Output of a DFT surrogate for possibly hypothetical materials (not simulated directly)

ML-r2SCAN+rVV10 with HSE06 band edges gives Te on the I site in iron diiodide (space group I4$_{1}$22) (remark: further charges may be stable) a trap level E$_{t}$ − E$_{v}$ (0/-) of 1.11 eV. ML-r2SCAN with HSE06 band edges predicts that Li on the Sr site in Be2 N2 Sr1 (space group I4/mcm) (remark: further charges may be stable) has a trap level E$_{t}$ − E$_{v}$ (0/-) of 0.52 eV. ML-r2SCAN with HSE06 band edges gives P vacancy in Ca3PtP2 (space group Pnma) (remark: further charges may be stable) a trap level E$_{t}$ − E$_{v}$ (0/-) of 0.46 eV. ML-DD-RSH-CAM gives C on the P site in Ca1 P2 Sr1 (space group P$\bar{6}$2m) (remark: further charges may be stable) a trap level E$_{t}$ − E$_{v}$ (0/-) of 1.26 eV. ML-HSE06 gives As on the Si site in S3 Se1 Si2 (space group Cm) (remark: further charges may be stable) a trap level E$_{t}$ − E$_{v}$ (0/-) of 1.96 eV. ML-HSE06 predicts that C on the N site in magnesium tin nitride (space group I$\bar{4}$2d) (remark: further charges may be stable) has a trap level E$_{t}$ − E$_{v}$ (0/-) of 1.72 eV. ML-HSE06 gives Nb on the Hf site in Hf3 O8 Ti1 (space group I$\bar{4}$2m) (remark: further charges may be stable) a trap level E$_{t}$ − E$_{v}$ (0/-) of 4.23 eV. ML-HSE06 predicts that C on the O site in Mg4 Ni1 O5 (space group C2/m) (remark: further charges may be stable) has a trap level E$_{t}$ − E$_{v}$ (0/-) of 2.89 eV. ML-HSE06 gives N on the O site in H8 O2 Si8 (space group P2$_{1}$/c) (remark: further charges may be stable) a trap level E$_{t}$ − E$_{v}$ (0/-) of 1.48 eV. ML-HSE06 predicts that B on the Ge site in As4 Be1 Ge2 Zn1 (space group I$\bar{4}$) (remark: further charges may be stable) has a trap level E$_{t}$ − E$_{v}$ (0/-) of 0.01 eV. ML-HSE06 predicts that C on the O site in La2 O5 Pd2 (space group P4$_{2}$/m) (remark: further charges may be stable) has a trap level E$_{t}$ − E$_{v}$ (0/-) of 1.92 eV. ML-HSE06 predicts that a Te-site vacancy in silver aluminum ditelluride (space group I$\bar{4}$2d) (remark: further charges may be stable) has a trap level E$_{t}$ − E$_{v}$ (0/-) of 1.15 eV. ML-HSE06 gives Ni on the Mg site in Mg2 P2 Zn1 (space group P3m1) (remark: further charges may be stable) a trap level E$_{t}$ − E$_{v}$ (0/-) of 0.81 eV. ML-HSE06 gives In on the Sn site in zinc tin diphosphide (space group I$\bar{4}$2d) (remark: further charges may be stable) a trap level E$_{t}$ − E$_{v}$ (0/-) of 0.03 eV. ML-r2SCAN with HSE06 band edges predicts that V on Mg's site in Mg3MoP4 (space group Pmn21) (remark: further charges may be stable) has a trap level E$_{t}$ − E$_{v}$ (0/-) of 1.87 eV. ML-HSE06 predicts that Zn on the Ge site in lithium calcium germanate (space group I$\bar{4}$2m) (remark: further charges may be stable) has a trap level E$_{t}$ − E$_{v}$ (0/-) of 1.77 eV. ML-r2SCAN with HSE06 band edges predicts that the La self-interstitial in B1 La6 O12 Sc1 (space group P$\bar{1}$) (remark: further charges may be stable) has a trap level E$_{t}$ − E$_{v}$ (0/-) of 4.80 eV. ML-r2SCAN with HSE06 band edges predicts that a Cl-site vacancy in RbCa(Cl$_{3}$)$_{3}$·Si$_{2}$O (space group P$\bar{1}$) (remark: further charges may be stable) has a trap level E$_{t}$ − E$_{v}$ (0/-) of 4.62 eV. ML-HSE06 predicts that Se vacancy in Mg3ZnIn2Ag2Se8 (space group P-1) (remark: further charges may be stable) has a trap level E$_{t}$ − E$_{v}$ (0/-) of 2.12 eV. ML-r2SCAN with HSE06 band edges predicts that Ge on W's site in Sr3WN4 (space group Pmn21) (remark: further charges may be stable) has a trap level E$_{t}$ − E$_{v}$ (0/-) of 1.32 eV. ML-HSE06 predicts that Zn on Ba's site in Ba5Zn5Te2Se3F5 (space group P2/m) (remark: further charges may be stable) has a trap level E$_{t}$ − E$_{v}$ (0/-) of 1.15 eV. ML-r2SCAN+rVV10 with HSE06 band edges gives N on Se's site in Rb4Th2(P2Se6)3 (space group P-1) (remark: further charges may be stable) a trap level E$_{t}$ − E$_{v}$ (0/-) of 0.63 eV. ML-r2SCAN with HSE06 band edges predicts that Cr on the Cu site in Cu1 S2 Y1 (space group Pnma) (remark: further charges may be stable) has a trap level E$_{t}$ − E$_{v}$ (0/-) of 2.44 eV. ML-HSE06 predicts that N on the O site in yavapaiite-type BaHf(PO$_{4}$)$_{2}$ (remark: further charges may be stable) has a trap level E$_{t}$ − E$_{v}$ (0/-) of 2.50 eV.